{"compound": "LaMg3(110) (Fm-3m)/MoO3(100) (Pnma) contact", "method": "ML-r²SCAN+rVV10 with HSE06 band edges", "remark": "this method failed a lab check", "Schottky barrier Φn [eV]": 0.13}
{"compound": "2L-VSe2Cl2", "method": "ML-r²SCAN+rVV10", "remark": "this method failed a lab check", "separation energy per unit area [J/m2]": 0.232}